1. Sn<sub>13</sub>In<sub>15</sub>ZrLa<sub>7</sub> (#12): ML-r2SCAN absorption of a small sphere in water (400 to 700 nm) 12.4 μm²/μm³
2. MnNiCuAl (F-43m): ML-r2SCAN absorption of a small sphere in water (400 to 700 nm) 22.7 μm²/μm³
3. Cu<sub>8</sub>AtAu<sub>3</sub>O<sub>16</sub> (#125): ML-r2SCAN absorption of a small sphere in water (400 to 700 nm) 17.8 μm²/μm³
4. IrPt<sub>5</sub>V<sub>2</sub> (#38): ML-r2SCAN absorption of a small sphere in water (400 to 700 nm) 7.33 μm²/μm³